Machine-learning estimates

Calculations on the titanium nitride/silicon(100) interface, with segregated Au with ML-r²SCAN yield an interface energy of 1.78 J/m².
Calculations on the tetragonal trinickel phosphide (110)/hexagonal gallium(II) sulfide (0001) contact with ML-r2SCAN+rVV10 with HSE06 band edges (remark: this method failed a lab check) yield an electron injection barrier of 0.52 eV.
Calculations on the palladium(110)/single-layer bismuth selenide contact with ML-r2SCAN+rVV10 yield a rigid work of separation of 2.29 J/m².
With ML-r²SCAN, we obtain for the Fe<sub>3</sub>C(11-20) surface (R-3c) a work function of 3.96 eV.